Predictions of a model fitted to DFT (not simulated directly).

When CaCdO$_{4}$ in No. 14 is calculated with ML-r²SCAN, the electron band mass is 1.18 m_e.

When YBa$_{3}$As$_{3}$ in No. 14 is calculated with ML-r²SCAN+rVV10, the electron band mass is 1.54 m_e.

When a Ga$_{2}$Ag$_{2}$TeS$_{3}$(001) slab in No. 5 is calculated with ML-r²SCAN+rVV10, the surface energy per unit area is 0.50 J/m².

We ran ML-r²SCAN+rVV10 on As$_{2}$S$_{3}$ in No. 12 (remark: without LO-TO splitting) and found that its top zone-centre optical mode is 370 cm^-1.